{"formula": "AuSbS", "sg": "P212121", "case": "at 300 K", "xc": "ML-r2SCAN+rVV10", "monoisotopic lattice thermal conductivity [W m⁻¹ K⁻¹]": 2.76}
{"formula": "Sc7Ru2Sn2", "sg": "No. 76", "xc": "ML-r2SCAN+rVV10", "estimated VBM–CBM gap [eV]": 0.00}
{"formula": "RuInSi2P5", "sg": "No. 1", "xc": "ML-GW (G₀W₀@r2SCAN)", "estimated VBM–CBM gap [eV]": 1.48}
{"formula": "Ni3B on CdTe(001)", "xc": "ML-r2SCAN with HSE06 band edges", "remark": "this method failed a lab check", "electron barrier height [eV]": 0.47}
{"formula": "CaSiO3", "sg": "No. 15", "case": "H interstitial", "xc": "an ML model of the study of a defect (r2SCAN, against HSE06's band edges, with one trapped carrier's self-interaction removed)", "remark": "further charges may be stable", "energy of formation of the defect with the Fermi energy at the gap centre, in the growth limit that favours it [eV]": 1.10}
{"formula": "Y2IrO6", "sg": "No. 14", "xc": "ML-r2SCAN meta-GGA", "CBM effective mass [m0]": 3.3}
{"formula": "amorphous Si16.9Al8.8P5.6Sr3.9O64.9", "xc": "ML-r2SCAN with HSE06's shift", "remark": "a learned potential made the glass; this method failed a lab check", "estimated Tauc-plot optical bandgap [eV]": 6.97}
{"formula": "Ba2CrPuO6", "sg": "No. 225", "xc": "ML-r2SCAN+U", "estimated VBM–CBM gap [eV]": 1.28}
{"formula": "Fe(110) on MgTiO3(10−14) (ilmenite structure)", "xc": "ML-r2SCAN+rVV10 with HSE06 band edges", "electron barrier height [eV]": 1.04}
{"formula": "B2AsN", "sg": "No. 122", "xc": "ML-r2SCAN meta-GGA", "lattice contribution to the thermal conductivity at 300 K (directional average, single isotope per element, r2SCAN + BTE) [W m⁻¹ K⁻¹]": 170}
{"formula": "Ba3ScBiO11", "sg": "No. 160", "xc": "ML-r2SCAN meta-GGA", "lattice contribution to the thermal conductivity at 300 K (directional average, single isotope per element, r2SCAN + BTE) [W m⁻¹ K⁻¹]": 2.13}
{"formula": "1L h-BN supported on Fe(100)", "xc": "ML-r2SCAN+rVV10", "rigid work of separation [J/m^2]": 0.75}
{"formula": "Cmcm LaRh(010) on I4mm BaSrTi2O6(110) [perovskite (100)]", "xc": "ML-r2SCAN+rVV10 with HSE06 band edges", "remark": "this method failed a lab check", "electron barrier height [eV]": 0.13}
{"formula": "BaTi3O4F12", "sg": "No. 143", "xc": "ML-r2SCAN meta-GGA", "hole mass [m0]": 36}
{"formula": "Fe3Co", "sg": "C2/m", "xc": "ML-r2SCAN meta-GGA", "average linear thermal expansivity at T = 300 K [ppm/K]": 10.0}
{"formula": "amorphous N56Al44 oxynitride with 43% N", "xc": "ML-r2SCAN+rVV10", "remark": "a learned potential made the glass", "E-modulus [GPa]": 98}